## InGaAg2Te4 (I-42d), (110) surface
ML-RPBE results
adsorption energy of C by RPBE: 4.77 eV

## zirconium monoxide (#166), (0001) face
an ML model of the study of adsorption in HSE06 (starting from r²SCAN's structures) results
adsorption energy of CO by HSE06: -1.78 eV

## Ni3LiO6 (#8), (2 0 1) face
ML-BEEF-vdW, on RPBE's structures results
adsorption energy of H by BEEF-vdW: -1.72 eV

## Mo2N3 (P63/mmc), (0001) surface
an ML model of the study of adsorption in HSE06 (starting from r²SCAN's structures) results
adsorption energy of O by HSE06: 1.21 eV

## Mo4Ge2C (#51), (0 0 1) face
an ML model of the study of adsorption in HSE06+D4 (starting from r²SCAN's structures) results
adsorption energy of CO by HSE06+D4: -1.52 eV

## Sn3Sc5Si (#193), (10-10) face
ML-r²SCAN results
adsorption energy of F by r2SCAN: -2.85 eV

## Sb8As4Se9O9 (#14), (0 0 1) face
ML-RPBE results
adsorption energy of H by RPBE: 0.69 eV

## Rh5Cu (#65), (1 3 1) face
ML-RPBE results
adsorption energy of N by RPBE: -0.23 eV

## FeNi2Se6 (#12), (2 0 -1) face
ML-RPBE results
adsorption energy of OH by RPBE: 1.05 eV

## SnHfLi5 (#160), (01-18) face
an ML model of the study of adsorption in HSE06+D4 (starting from r²SCAN's structures) results
adsorption energy of OH by HSE06+D4: -2.56 eV

## Hf3P4 (#65), (1 0 0) face
ML-RPBE results
adsorption energy of N by RPBE: 0.15 eV

## cubic barium manganite, (1 0 0) face
ML-RPBE results
adsorption energy of N by RPBE: 1.73 eV